Estimated by a model fitted to DFT

Compound; Method; Remark; Separation work [J m-2]
orthorhombic BiVO4(010) covered by 413 MAX phase AlTi4N3(0001); ML-r2SCAN+rVV10; this method failed a lab check: work of separation; 3.6
Cc Cu2SiSe3(010) on Pn-3m Ag2O(110); ML-r2SCAN+rVV10; -; 0.91